Neural-network predictions for materials that may not exist (not first-principles results).

Calculations on Pd at infinite dilution in Pt with ML-r2SCAN yield a dissolution energy from the elemental solute of -0.21 eV. Calculations on W at infinite dilution in Ga [P63/mmc] with ML-r2SCAN yield a dissolution energy from the elemental solute of 1.72 eV. With ML-r²SCAN+rVV10, we obtain for Ca4SbI5 [C2/m] a compression modulus of 20.2 GPa. With ML-r²SCAN+rVV10, we obtain for ScAs(100) [Fm-3m] on a Cu(100) [Fm-3m] substrate, coincidence cell 4 (remark: this method failed a lab check) an ideal work of separation of 1.94 J m⁻². With ML-r2SCAN, we obtain for Sr2Nb9Pt3Rh2 [P-62m] a plasma frequency ωp of 2.95 eV. With ML-r2SCAN, we obtain for Sr2Sb3V3O14 [P-1] an effective mass of electrons of 7.6 m0. Calculations on TiCr2B4 [Immm] with ML-r2SCAN yield a predicted VBM–CBM gap of 0.00 eV. With ML-r²SCAN with HSE06 band edges, we obtain for S_i in MgGaAlSiN4 [Pc] (growth conditions giving the lowest defect formation energy) (remark: further charges may be stable) a defect formation energy E^f for a mid-gap Fermi level of 6.64 eV. Calculations on amorphous As21Ge9Se70 with ML-r²SCAN+rVV10 (remark: a learned potential made the glass) yield an E of 13.6 GPa. Calculations on MoPt2Si3 in contact with GaAs(001) with ML-r2SCAN yield an interfacial energy per unit area (γ_int) of 0.90 J m⁻². With ML-r2SCAN, we obtain for CaFeCuAs2 [R3m] a compression modulus of 70 GPa. Calculations on a Ti2InN(0001) [P63/mmc]/PtS(101) [P42/mmc] Schottky contact with ML-r²SCAN+rVV10 with HSE06 band edges (remark: this method failed a lab check) yield an electron barrier height of 0.75 eV. Calculations on Rh2Ge in contact with GaP(001) with ML-r2SCAN yield an interfacial energy per unit area (γ_int) of 0.64 J m⁻². Calculations on the PbTi0.75Hf0.25O3/CaSnO3 heterojunction, (001) orientation, at the in-plane lattice constant of K0.5Ag0.5TaO3 with an ML model of a dielectric-dependent hybrid + spin-orbit coupling (remark: this method failed a lab check) yield a valence band offset Ev(PbHf0.25Ti0.75O3) − Ev(CaSnO3) of 1.79 eV. With ML-r²SCAN+rVV10 with HSE06 band edges, we obtain for the NdN(100) [Fm-3m]/Ba5Sb4(100) [Cmce] interface (remark: 4f levels left out) a valence band offset Ev(NdN) − Ev(Ba5Sb4) of -0.10 eV. Calculations on a 1T-TaS2 contact to GeS monolayer with ML-r²SCAN+rVV10 with HSE06 band edges (remark: this method failed a lab check) yield an electron barrier height of 1.94 eV.